AlGaBiSb₃ [Imm2]; ML-r2SCAN+rVV10 shifted to the HSE06 gap; optical absorption edge at 10 μm⁻¹ (direct transitions only): 1.55 eV
CuFe₂Y₄LiO₁₀ [Pmn2₁]; ML-r2SCAN+U; energy separation to the next valence band of the same spin: 0.002 eV
AlHf₄C₂P [P-6m2]; ML-r2SCAN; CIE L*: 72.2
calcium metasilicate [R-3]; ML-r2SCAN; vib. free energy (100 K): 83.3 meV per atom
Ga₄PdSc [Cmcm]; ML-r2SCAN; maximum ρλ over the transport axes: 31.1 ×10⁻¹⁶ Ω m²
ScAg4Zn [F-43m]; ML-r2SCAN; transverse speed of sound: 1.90 km s⁻¹
In₀.₃₁₂₅Ga₀.₆₈₇₅As₀.₄₃₇₅P₀.₅₆₂₅/Al₀.₁₂₅Ga₀.₈₇₅As₀.₈₇₅P₀.₁₂₅ heterostructure grown on GaAs(001); ML-HSE06 + SOC; predicted energy gap of In₀.₃₁₂₅Ga₀.₆₈₇₅As₀.₄₃₇₅P₀.₅₆₂₅: 1.53 eV
NbAs3O9 [Cc], at 300 K; ML-r2SCAN+U; anharmonic phonon linewidth as a percentage of phonon frequency (weighted by heat capacity): 4.22